rhombohedral KLi(GaH4)2 (R-3m) | ML-r2SCAN meta-GGA | cohesive energy 2.45 eV/atom
monoclinic Sb2Br3 (C2/m) | ML-r2SCAN+rVV10 shifted to the HSE06 gap | direct absorption at 589 nm 9.5 per μm
tetragonal Sr2TaVO6 (I4/m) | ML-r2SCAN+U | Poisson ratio 0.274
RuH5C2NbO3 (Cc) | ML-r2SCAN+rVV10 | Poisson ratio 0.287
tetragonal CaPb2Cl6 (P4_2/mnm) | ML-r2SCAN + SOC | conduction spin splitting coefficient α 0.0000 eV Å
orthorhombic AgSb3Ru6Rh2 (Pnma) | ML-r2SCAN meta-GGA | unscreened plasma energy of free electrons 3.10 eV
TaRuSb (F-43m), interstitial H, in the growth that favours it most | ML-r2SCAN with HSE06 band edges (remark: further charges may be stable) | formation energy with Fermi level at valence band top (charge 0) 2.06 eV
monoclinic Ag3SbO2S2 (C2) | ML-r2SCAN+rVV10 and r2SCAN | largest shear d 33.4 pC/N